Learned estimates of DFT results for materials that may not exist (not calculations)

We ran ML-r²SCAN with HSE06 band edges on a TiCu₂Al/InAs (001) stack (remark: this method failed a lab check) and found that its ΦBn is -0.52 eV. When a TiOs/Ge (110) stack is calculated with ML-r²SCAN with HSE06 band edges (remark: this method failed a lab check), the ΦBn is 0.42 eV. When a PtGa₂/Si (110) stack, with Er segregation is calculated with ML-r²SCAN with HSE06 band edges (remark: this method failed a lab check; 4f levels left out), the ΦBn is 0.56 eV. We ran ML-r²SCAN with HSE06 band edges on a LaRu₂/diamond (110) stack (remark: this method failed a lab check) and found that its ΦBn is 4.07 eV.